(110)-oriented CdZnSe2 surface in I-42d, #122 by ML-r²SCAN+rVV10 => ionization potential (IP) 6.00 eV
(01-1)-oriented Ca24H8Br3N12F surface in P-1, #2 by ML-DFT-r2SCAN => ionization potential (IP) 3.33 eV